These calculated values have been blurred a little, so none is exact.

In the case of Si-site C complexed with Ge-site B in zinc blende Si0.5Ge0.5 (ordered alloy) (remark: B_Ge–C_Si(-1) can rearrange into a lower defect; C_Si(0) can rearrange into a lower defect), the E_bind (neutral defects, > 0 is attractive) from approximate DFT-HSE06 is -0.52 eV.
Modelling Sn on Ga's site next to a vacancy of As in zinc-blende GaAs (F-43m) (remark: Sn_Ga–v_As(-1) can rearrange into a lower defect; Sn_Ga–v_As can rearrange into a lower defect) with approximate DFT-HSE06, one finds that the E(−1/0) - E_VBM is 1.18 eV.
Our approximate DFT-r2SCAN estimate of the solute–vacancy binding energy E_b (E_b > 0 for attraction) for diffusion of Ti-site Ta via Ti vacancies in hcp Ti is about 0.02 eV.
Going by approximate DFT-HSE06, the impurity energy at the interface relative to the Si interior for the Si0.5Ge0.5/Si(110) heterostructure with an interfacial Ge or Si atom replaced by As (1.19·10¹⁴ at./cm²) (remark: the alloy is an ordered stand-in) should be about -0.07 eV.
With the approximate LDA (Quantum ESPRESSO, on a learned potential's structure) functional, the segregation energy per point defect for a (10-14) Ru GB with C solute in interstitial void 1 works out to -1.49 eV.
In the approximate DFT-r2SCAN description of F on C's site next to P on C's site in 4H-SiC (P63mc), the E(+1/+2) - E_VBM is about 1.8 eV.
With the approximate DFT-r2SCAN functional, the E_mig along [0 0 1] for He_i diffusion in rutile TiO2 (neutral charge state) works out to about 0.0 eV.
We consider the Pt2Si/Si (111) metal-semiconductor junction, with Te segregated at the interface (remark: this method failed its lab check), for which the approximate r2SCAN with HSE06 band edges φ_Bn is 0.5 eV.
The E_bind (neutral defects, > 0 is attractive) obtained with approximate DFT-HSE06 for Hf-site Si complexed with O-site N in ordered Hf0.5Zr0.5O2 (No. 7, ordered alloy) is about 0.58 eV.
Q: What is the approximate DFT-HSE06 relative energy when substituting for Ge in the bulk-like region of Ge (main interface site = 0) for In in place of Ge or Si at the interface of Ge on Si0.25Ge0.75(001) (1.59×10¹⁴ per cm²) (remark: the alloy is an ordered stand-in)? A: about -0.02 eV.
If you need the segregation energy per point defect for a Σ9(114) grain boundary in Mo with O at interstitial sites 1 and 3, approximate r2SCAN (VASP, on a learned potential's structure, cutoff ev: 450, mesh ang: 32, semicore: True) gives -2.4 eV.
Checked the approximate DFT-r2SCAN shift of the VBO and CBO (In0.25Ga0.75N − GaN) for Cl as an interstitial at the interface of In0.25Ga0.75N on GaN(0001) (2.85×10¹⁴ per cm²) and got about 0.95 eV.
The E_bind (O_N^{+1} + Ti_Al^{0} -> (O_N-Ti_Al)^{+1}, > 0 is attractive) for Al-site Ti complexed with N-site O in AlN, according to approximate PBE0, is -0.02 eV.
